Calculated results with some random noise added

4H-SiC, Al on the Si site next to a C vacancy
functional: approximate HSE06
location of ε(-1/-2) above the valence band edge: 2.79 eV

wurtzite BeO, F_O-V_Be pair
functional: approximate HSE06
transition level above valence band (+2/+1): 0.08 eV

bixbyite Sc2O3, Al on Sc's site next to N on O's site
functional: approximate HSE06
remark: Al_Sc–N_O(+5) can rearrange into a lower defect; the host may rearrange around Al_Sc–N_O(+5)
ε(+5/+4) − E_V: 0.64 eV

alpha-Al2O3 (R-3c), Si on Al's site
functional: approximate HSE06
remark: some electrons of Si_Al(-2) may be the host's own; some electrons of Si_Al(-3) may be the host's own
E(-2/-3) − E_VBM: 7.8 eV

monoclinic HfO2 (P21/c), Sc_Hf-H_i pair
functional: approximate HSE06
0/-2 charge-state transition energy above the VBM: 4.39 eV

hexagonal La2O3 (P-3m1), nearest-neighbour pair of Hf occupying one La site and a single Si atom replacing La
functional: approximate HSE06
remark: the host may rearrange around Hf_La–Si_La(0); Hf_La–Si_La(-2) has rearranged away from the named sites; the host may rearrange around Hf_La–Si_La(-2)
E(0/-2) − E_VBM: 4.86 eV

zinc-blende CdTe, complex of chlorine at a tellurium site and a vacant cadmium site
functional: approximate HSE06
ε(+1/-1) above the valence band maximum: -0.38 eV

HfZrO4 (Pc), vacancy left by a missing Hf atom adjacent to a vacancy left by a missing O atom, an ordered alloy
functional: approximate HSE06
remark: the host may rearrange around v_Hf–v_O(0)
E(0/-2) − E_VBM: 1.45 eV

diamond, Mg on C's site next to O on C's site
functional: approximate HSE06
0/-1 level, VBM-referenced: 1.89 eV

α-quartz SiO2 (P3221), P_Si-Sn_Si complex
functional: approximate HSE06
remark: the host may rearrange around P_Si–Sn_Si(-1)
energy of the 0/-1 transition above the valence band top: 5.26 eV

quartz-type GeO2, empty Ge lattice site and F on the O sublattice on neighbouring sites
functional: approximate HSE06
remark: F_O–v_Ge(-3) may not be converged; F_O–v_Ge can rearrange into a lower defect
ε(-1/-3) − E_V: 4.26 eV

rutile SnO2, aluminum in place of one tin atom next to nitrogen replacing an oxygen atom
functional: approximate HSE06
remark: Al_Sn–N_O(+3) has rearranged away from the named sites
thermodynamic +3/-1 level above the valence band: 1.75 eV

wurtzite GaN, nearest-neighbour pair of one Be atom in place of a host Ga atom and Mn occupying one Ga site
functional: approximate HSE06
thermodynamic -1/-2 level above the valence band: 2.14 eV

monoclinic Ga2O3, substitutional Ca on the Ga sublattice
functional: approximate HSE06
ε(0/-1) above the valence band maximum: 0.74 eV

bulk hexagonal BN, substitutional Al on the B site directly beside Be occupying one B site
functional: approximate HSE06
(0/-1) level measured from the valence band maximum: 0.8 eV

zinc-blende GaP, N on the P sublattice paired with the N_P substitutional defect at nearest-neighbour distance
functional: approximate HSE06
remark: at or just beyond a band edge in HSE06
(-1/-2) level measured from the valence band maximum: 2.21 eV

monoclinic ZrO2 (P21/c), nearest-neighbour configuration of a vacancy on the O sublattice and Hf substituting for Zr
functional: approximate HSE06
location of ε(+1/0) above the valence band edge: 4.03 eV

silicon, Ga on the Si sublattice adjacent to a single Al atom replacing Si
functional: approximate HSE06
-1/-2 ionization level above the VBM: 1.03 eV

MgO (Fm-3m), empty Mg lattice site directly beside substitutional N on the O site
functional: approximate HSE06
remark: N_O–v_Mg can rearrange into a lower defect
-1/-2 level, VBM-referenced: 2.14 eV